Properties predicted by machine learning for materials that may not exist

We ran ML-r2SCAN with hybrid band edges on the a-Nb$_{0.9}$Hf$_{0.1}$O$_{2.45}$/Ga$_{2}$AsP interface (remark: a learned potential made the glass; this method failed a lab check) and found that its ΔE$_{c}$ (barrier for electrons) is 0.18 eV.
We ran ML-r2SCAN with hybrid band edges on the a-Mg$_{0.8}$Ga$_{0.2}$O$_{1.1}$/4H-SiC interface (remark: a learned potential made the glass; this method failed a lab check) and found that its ΔE$_{c}$ (barrier for electrons) is -0.40 eV.
When the a-Dy$_{0.6}$Hf$_{0.4}$O$_{1.7}$/GaN interface is calculated with ML-r2SCAN with hybrid band edges (remark: a learned potential made the glass; this method failed a lab check; 4f levels left out), the ΔE$_{c}$ (barrier for electrons) is 1.61 eV.
When the a-Hf$_{0.6}$Sc$_{0.4}$O$_{1.8}$/GaN interface is calculated with ML-r2SCAN with hybrid band edges (remark: a learned potential made the glass; this method failed a lab check), the ΔE$_{c}$ (barrier for electrons) is 1.82 eV.
When amorphous TiZnO3 on GaN is calculated with ML-r2SCAN with hybrid band edges (remark: a learned potential made the glass; this method failed a lab check), the ΔE$_{c}$ (barrier for electrons) is 0.96 eV.
We ran ML-r2SCAN with hybrid band edges on the a-Si$_{0.8}$Er$_{0.2}$O$_{1.9}$/4H-SiC interface (remark: a learned potential made the glass; this method failed a lab check; 4f levels left out) and found that its ΔE$_{c}$ (barrier for electrons) is 2.35 eV.
We ran ML-r2SCAN with hybrid band edges on the a-Nb$_{0.8}$Y$_{0.2}$O$_{2.3}$/InAs interface (remark: a learned potential made the glass; this method failed a lab check) and found that its ΔE$_{c}$ (barrier for electrons) is 2.24 eV.
When the a-B$_{0.6}$Pr$_{0.4}$O$_{1.5}$/InAs interface is calculated with ML-r2SCAN with hybrid band edges (remark: a learned potential made the glass; this method failed a lab check; 4f levels left out), the ΔE$_{c}$ (barrier for electrons) is 4.19 eV.